- ScB2/ZnO (000-1) Schottky junction: ML-r²SCAN with HSE06 band edges (remark: this method failed a lab check) p-type Schottky barrier 2.7 eV
- TiNi2Ga/Ga2AsSb (001) Schottky junction: ML-r²SCAN with HSE06 band edges (remark: this method failed a lab check) p-type Schottky barrier 0.4 eV
- Y3Si5/GaN (0001) Schottky junction: ML-r²SCAN with HSE06 band edges (remark: this method failed a lab check) p-type Schottky barrier 2.6 eV
- ScP on β-Ga2O3(100): ML-r²SCAN with HSE06 band edges (remark: this method failed a lab check) p-type Schottky barrier 4.0 eV
- TiRu/ZnO (0001) Schottky junction: ML-r²SCAN with HSE06 band edges (remark: this method failed a lab check) p-type Schottky barrier 3.2 eV
- Nb3Pb/ZnO (000-1) Schottky junction: ML-r²SCAN with HSE06 band edges (remark: this method failed a lab check) p-type Schottky barrier 2.3 eV
- TiPt8/c-BN (001) Schottky junction: ML-r²SCAN with HSE06 band edges (remark: this method failed a lab check) p-type Schottky barrier 2.4 eV
- Ta5B6/diamond (111) Schottky junction: ML-r²SCAN with HSE06 band edges (remark: this method failed a lab check) p-type Schottky barrier 0.9 eV
- HfSn/InAlP2 (001) Schottky junction: ML-r²SCAN with HSE06 band edges (remark: this method failed a lab check) p-type Schottky barrier 1.2 eV
- Pt3Si/3C-SiC (110) Schottky junction: ML-r²SCAN with HSE06 band edges (remark: this method failed a lab check) p-type Schottky barrier 1.6 eV
- MgIn on GaN(10-10): ML-r²SCAN with HSE06 band edges (remark: this method failed a lab check) p-type Schottky barrier 2.2 eV
- NiSb on H-terminated diamond(001): ML-r²SCAN with HSE06 band edges (remark: this method failed a lab check) p-type Schottky barrier 0.2 eV
- VNi2/AlN (0001) Schottky junction: ML-r²SCAN with HSE06 band edges (remark: this method failed a lab check) p-type Schottky barrier 2.8 eV
- Ti2Cu3/ZnS (110) Schottky junction: ML-r²SCAN with HSE06 band edges (remark: this method failed a lab check) p-type Schottky barrier 2.3 eV
- LaOs2 on Si(001): ML-r²SCAN with HSE06 band edges (remark: this method failed a lab check) p-type Schottky barrier 0.8 eV
- Rh2Sn/Ge (111) Schottky junction: ML-r²SCAN with HSE06 band edges (remark: this method failed a lab check) p-type Schottky barrier 0.0 eV
- YGa2/Si (001) Schottky junction, with La segregated at the interface: ML-r²SCAN with HSE06 band edges (remark: this method failed a lab check) p-type Schottky barrier 0.9 eV
- Fe3Pt/c-BN (001) Schottky junction: ML-r²SCAN with HSE06 band edges (remark: this method failed a lab check) p-type Schottky barrier 2.5 eV
- HfOs/AlAs (110) Schottky junction: ML-r²SCAN with HSE06 band edges (remark: this method failed a lab check) p-type Schottky barrier 1.3 eV
- YPt2 on AlN(000-1): ML-r²SCAN with HSE06 band edges (remark: this method failed a lab check) p-type Schottky barrier 3.4 eV
- Pt2Sn3/Si (001) Schottky junction, with B segregated at the interface: ML-r²SCAN with HSE06 band edges (remark: this method failed a lab check) p-type Schottky barrier 0.4 eV
- ScPd3/Ge (001) Schottky junction: ML-r²SCAN with HSE06 band edges (remark: this method failed a lab check) p-type Schottky barrier 0.2 eV
- Hf5Ga3/InGaAs2 (110) Schottky junction: ML-r²SCAN with HSE06 band edges (remark: this method failed a lab check) p-type Schottky barrier 0.7 eV
- NiSb2 on InAlAs2(110): ML-r²SCAN with HSE06 band edges (remark: this method failed a lab check) p-type Schottky barrier 0.7 eV